Estimates, from a fitted model

Columns: ML-estimated mean atomic volume [Å³]; ML-estimated Young modulus [GPa]; ML-estimated bulk modulus [GPa]; ML-estimated formation enthalpy [eV/atom]; ML-estimated nanoindentation hardness [GPa]
Na2ZnCr4H4O16 is 12.32, 48.6, 37.5, -1.6, 3.0
N5 Y6 is 15.74, 238, 149, -1.8, 12
Ni0.8Fe0.2Ge2 (I4/mcm) is 14.77, 154, 127, -0.15, 6.5
Er1 F1 O1 is 12.77, 192, 145, -4.2, 6.0
Al1 Ca2 Cl7 (Pnma) is 26.6, 25.0, 20.5, -2.4, 1.0
Cu1.92Zr0.08TeSe3 is 22.7, 46.2, 40.0, -0.22, 2.2
Cr2 Cu2 F15 Rb5 is 15.01, 62, 48.1, -2.8, 3.4
BaCu(VO4)F is 13.56, 91, 76, -2.5, 4.7
SrLuFeCuO5 is 11.99, 175, 122, -2.5, 7.5
K3NdO4 is 18.64, 58, 51, -2.1, 2.2
Rb2Ti4Si3H2O16 is 12.20, 147, 99, -2.9, 7.4
Pt1 Sb1 Sm1 is 23.9, 130, 114, -1.3, 4.9
Ag2 F10 H6 O3 Rb2 Sb2 is 13.99, 22.0, 21.7, -1.8, 1.1
Cl5 H6 Ta1 Te1 Ti2 is 17.17, 32.4, 20.3, -0.9, 2.3
Co1 Cr1 F6 is 12.12, 63, 23.2, -2.5, 4.4
Ge6 Mn1 Na1 Rb2 Ta6 is 21.5, 99, 72, -0.26, 5.8